Surrogate-model predictions for known or invented materials.

Ge–Ge0.6875Sn0.3125 heterointerface grown on GaAs(001); ML-HSE06 + spin-orbit coupling (remark: this method failed a lab check); hole barrier from Ge into Sn0.3125Ge0.6875: -0.27 eV
Ti3C2Cl2/PdSe2 monolayer; ML-r2SCAN+rVV10 with HSE06 band edges (remark: this method failed a lab check); barrier height ΦBn: 0.92 eV
monoclinic O7SiY2Zn2 (C2); ML-DFT-r2SCAN; r2SCAN high-frequency relative permittivity: 3.56
cubic C3H3MnKO6 (P213); ML-r2SCAN+U+rVV10 and HSE06; high-frequency dielectric constant: 2.25
film of YZn on InP(100); ML-DFT-r2SCAN; areal energy density of the interface: -1.52 J/m^2
triclinic Hf8O48Pb15TeZr8 (P1); ML-DFT-r2SCAN; ΔEf: -2.69 eV per atom
MgAl2O4(111) on top of AlSb(110); ML-r2SCAN+rVV10 with HSE06 band edges; hole barrier from MgAl2O4 into AlSb: -3.46 eV
KNbO3–Sr0.5Ba0.5HfO3 heterointerface grown on YInO3(001); an ML model of a dielectric-dependent hybrid + spin-orbit coupling (remark: this method failed a lab check); hole barrier from KNbO3 into Ba0.5Sr0.5HfO3: 0.44 eV
trigonal Hf6InSb2 (P321); ML-DFT-r2SCAN; ΔEf: -0.41 eV per atom
film of V on diamond(110); ML-r2SCAN with HSE06 band edges (remark: this method failed a lab check); barrier height ΦBn: 4.32 eV
amorphous Hf22.3Al12Ti1.1O64.7; ML-r2SCAN+rVV10 (remark: a learned potential made the glass); E: 153 GPa
amorphous Ta58Al24Si18 oxide; ML-DFT-r2SCAN (remark: a learned potential made the glass); static dielectric constant: 11.3